Surrogate-model predictions

crystal	functional	remark	work of separation per unit area [J/m²]
hexagonal CuScO₂(101̄0) on top of cubic SrS(100)	ML-estimated r2SCAN+rVV10	-	0.49
Pm-3m LaCd(111) on R-3m Ba3V2O8(0001)	ML-estimated r2SCAN+rVV10	this method failed a lab check: work of separation	1.32
P213 PdGa(110) on Pm-3m YbPd(110)	ML-estimated r2SCAN+rVV10	-	2.89
marcasite-type NiSb₂(010) on top of cubic Fe(100)	ML-estimated r2SCAN+rVV10	-	2.59
Pm-3m ThRh3(100) on Cmcm ZrSi(010)	ML-estimated r2SCAN+rVV10	-	4.99
bcc V(110) on top of orthorhombic CaZrO₃(100)	ML-estimated r2SCAN+rVV10	this method failed a lab check: work of separation	2.56
rhombohedral Zr₃O(0001) on top of trigonal Ta₂C(0001)	ML-estimated r2SCAN+rVV10	-	5.13
Fm-3m Au(111) on Im-3m Na(110)	ML-estimated r2SCAN+rVV10	-	1.66
R-3m Y2C(0001) on P4/mmm TiAl(101)	ML-estimated r2SCAN+rVV10	-	2.59
AlB2-type YSi₂(101̄1) on top of tetragonal MoO₂(100)	ML-estimated r2SCAN+rVV10	-	1.46
γ′-Cu₃Al(021) on top of trigonal Sc₂C(011̄1)	ML-estimated r2SCAN+rVV10	-	2.54
orthorhombic Cu₃Sn(100) on top of cubic MgAg(111)	ML-estimated r2SCAN+rVV10	-	1.84